Compound & Symmetry & System & Method & Remark & (1-/0) CTL above the VBM [eV] \\
\hline
CuHg2InS4 & Pmn21 & Sb on S's site & ML-hybrid DFT (HSE06) & further charges may be stable & 0.5 \\
Cu$_{3}$Ga$_{3}$Te$_{4}$Se$_{2}$ & C2 & N at the Te position & ML-DD-RSH-CAM & further charges may be stable & 0.0 \\
La$_{3}$AlO$_{6}$ & Cmc2$_{1}$ & vacancy on the La sublattice & ML-hybrid DFT (HSE06) & further charges may be stable & 1.4 \\
Zn$_{2}$BeO$_{3}$ & Imm2 & Li at the Be position & ML-DD-RSH-CAM & further charges may be stable & 1.5 \\
Ca$_{2}$SiO$_{4}$ & P2$_{1}$/c & vacancy on the Ca sublattice & ML-hybrid DFT (HSE06) & further charges may be stable & 0.9 \\
C8H4F3N & P21/c & Mo on F's site & ML-r2SCAN+rVV10 with HSE06 band edges & further charges may be stable & 3.5 \\
GeS$_{2}$ & P2$_{1}$/c & Sm at the Ge position & ML-r2SCAN+rVV10 with HSE06 band edges & further charges may be stable; 4f levels left out & 1.2 \\
SiSe2 & P21/c & Zr on Si's site & ML-hybrid DFT (HSE06) & further charges may be stable & 2.7 \\
ZnSnHg$_{3}$Te$_{5}$SeS$_{12}$ & P$\bar{1}$ & vacancy on the Zn sublattice & ML-hybrid DFT (HSE06) & further charges may be stable & 0.7 \\
AgGaSiS$_{4}$ & I$\bar{4}$ & N at the S position & ML-hybrid DFT (HSE06) & further charges may be stable & 0.9 \\
Tl$_{2}$Cu$_{2}$ZrS$_{4}$ & C2/m & vacancy on the Cu sublattice & ML-r2SCAN with HSE06 band edges & further charges may be stable & 0.0 \\
SrLuAgS$_{3}$ & C2/m & C at the S position & ML-hybrid DFT (HSE06) & further charges may be stable & 0.6 \\
RbSnBi & C222$_{1}$ & Bi self-interstitial & ML-hybrid DFT (HSE06) & further charges may be stable & 0.7 \\
Ga$_{2}$Mo$_{3}$O$_{12}$ & Pbcn & W at the O position & ML-r2SCAN with HSE06 band edges & further charges may be stable & 4.3 \\
low-BaSi$_{2}$O$_{5}$ & - & C at the O position & ML-r2SCAN with HSE06 band edges & further charges may be stable & 3.6 \\
ordered Mg$_{0.8}$Cd$_{0.2}$Se & I$\bar{4}$m2 & Cd on the Se site & ML-DD-RSH-CAM & further charges may be stable & 3.7 \\